Estimated by a model fitted to DFT

Q: What does surrogate r2SCAN+rVV10 give for the Li2S (110)/RbTmS2 (10-14) interface?
A: The work of separation is 0.63 J/m².

Task: estimate the surrogate r2SCAN+rVV10 result for Ni2Si (210) with a Ni (001) overlayer (remark: this method has passed no lab check, and failed one on pairs that react).
Answer: work of separation 4.3 J/m²

Task: estimate the surrogate r2SCAN+rVV10 result for P-6m2 WN(0001) on Fm-3m MgO(100) (remark: this method failed a lab check: work of separation).
Answer: work of separation 1.18 J/m²

Task: estimate the surrogate r2SCAN+rVV10 result for the ZrSi2 (010)/RuIn3 (001) interface (remark: this method failed a lab check: work of separation).
Answer: work of separation 2.6 J/m²

Task: estimate the surrogate r2SCAN+rVV10 result for Pnma Co2Si(101) on P63/mmc Os(0001).
Answer: work of separation 5.27 J/m²

Q: What does surrogate r2SCAN+rVV10 give for the Ti2O (10-10)/TlBiTe2 (10-14) interface (remark: this method failed a lab check: work of separation)?
A: The work of separation is 2.61 J/m².

Task: estimate the surrogate r2SCAN+rVV10 result for Nb2C (01−11) with a Mo (110) overlayer (remark: this method has passed no lab check, and failed one on pairs that react).
Answer: work of separation 4.45 J/m²

Q: What does surrogate r2SCAN+rVV10 give for the PdSe (001)/GdTaO4 (001) interface?
A: The work of separation is 0.54 J/m².

Task: estimate the surrogate r2SCAN+rVV10 result for the SnO (001)/Bi2Te3 (0001) interface.
Answer: work of separation 0.26 J/m²

Q: What does surrogate r2SCAN+rVV10 give for the CoGa (110)/Ni3Sn4 (100) interface?
A: The work of separation is 2.78 J/m².

Task: estimate the surrogate r2SCAN+rVV10 result for the HoMg (110)/TiAl3 (112) interface.
Answer: work of separation 2.34 J/m²

Task: estimate the surrogate r2SCAN+rVV10 result for the Hf2N2S (0001)/rhombohedral InSe (0001) interface.
Answer: work of separation 0.27 J/m²

Q: What does surrogate r2SCAN+rVV10 give for the LuS (100)/FePt (101) interface?
A: The work of separation is 2.51 J/m².

Q: What does surrogate r2SCAN+rVV10 give for the NdCd (100)/cubic TaN (100) interface?
A: The work of separation is 2 J/m².

Task: estimate the surrogate r2SCAN+rVV10 result for the hexagonal GaN (0001)B/Ge (111) interface.
Answer: work of separation 1.69 J/m²

Q: What does surrogate r2SCAN+rVV10 give for P6/mmm AlB2(10-12) on Fm-3m CrN(100) (remark: this method failed a lab check: work of separation)?
A: The work of separation is 2.33 J/m².